Properties predicted by machine learning for known or invented materials:

PbHf0.25Ti0.75O3/BiAl0.25Sc0.75O3 interface on BiInO3(001) by an ML model of a dielectric-dependent hybrid + SOC (remark: this method failed a lab check) => hole barrier from the first layer into the second 0.24 eV
NaTaO3/NaTa0.5Sb0.5O3 interface on SrTiO3(001) by an ML model of a dielectric-dependent hybrid + SOC (remark: this method failed a lab check) => hole barrier from the first layer into the second 0.30 eV